Surrogate-model predictions

monoclinic HfO2 (P21/c), Mg on Hf's site next to P on O's site; surrogate HSE06 (remark: shallow levels aren't counted); ε(+1/-1) − E_V: 3.2 eV